Machine-learning estimates for real and hypothetical materials.

Compound  Symmetry  Method  mh* [mₑ]
Hf2P2O7  P-1  ML-r²SCAN+rVV10  2.46